Estimates, from a fitted model

ML-estimated band gap [eV]:
In2Rb2GeSe6 | 2.2
Nb6La3Bi4O21P3 | 1.7
Ir6Ga32S21 | 1.9
Tl2SnAs1.6P0.4S6 | 1.8
Ba6ZnH9F5 | 3.9
Sn3Be4Ca5N10 | 2.4
V2Sc3Ba9As3O26 | 3.4
K3AsTe3 | 1.6
K2Cd3(SnO4)2 | 2.9
AgLaO2 | 3.6
HgCuOI | 2.1
NaLa0.96Sm0.04S2 | 3.4
Sn2ZrSe6 | 1.0
Nb2GaCs3Se11 | 1.5
Fe2Rb2P2Se9 | 1.5
MgNa2Cs4Si2O8 | 5.3
Ba0.4Sr0.6Ga4Se7 | 2.7
Bi5.7Cu3Fe0.3S10I | 0.8
NbTmO4 | 4.9
P21/c Ca2EuNbO6 | 3.2
LaScSb2O8 | 3.8
AgBiP2Se5.95S0.05 | 1.4
Tl4Ge0.02Te3Pb0.98 | 0.20
LiSbSe1.4O0.6 | 1.4
FeBiSe | 0.18
CaAl2S3.9Sb0.1 | 4.3
Er3Se2NO | 2.3
Cd2Zn3RbSbSe7 | 1.9
Cs0.6Tl1.4InGaTe4 | 1.1
CuNb0.85Zr0.15N2 | 1.4
GaInNaCs2Br9 | 3.6
K2MgCu3Te2Se3 | 0.70